All values below are estimates from a machine-learned model of what the named method would give, not calculations or measurements. Some random noise has been added.

Property: pairing energy (neutral pair from neutral constituents, positive if bound); system: interstitial tungsten adjacent to a cobalt dopant on a germanium site (W$_\text{i}$–Co$_\text{Ge}$) in quartz-type germania; ML-estimated HSE06 hybrid DFT value: 5.8 eV.
With exchange and correlation described by ML-estimated HSE06 hybrid DFT, the binding energy (positive if they attract) (between neutral defects) for a B substitutional on Cu neighboring an interstitial S atom in cuprite red copper oxide is 3.6 eV.
Result for a gold–nitrogen defect pair (Au_Ga–N_As) in gallium(III) arsenide (GaAs), ML-estimated HSE06 hybrid DFT level, pairing energy (isolated defects minus complex) for neutral pair from neutral constituents: about 0.2 eV.
The short answer is that the ML-estimated HSE06 hybrid DFT E_bind (neutral pair from neutral constituents, isolated defects minus complex) for a cobalt–fluorine defect pair (Co_N–F_O) in Si₂N₂O (#36) is 3.8 eV.
